## BaCd(SO4)2 in C2/m, no. 12
ML-HSE06 results
high-frequency dielectric constant ε_∞: 2.56

## Na3PrB2F12 in P63
ML-HSE06 results
high-frequency dielectric constant ε_∞: 1.96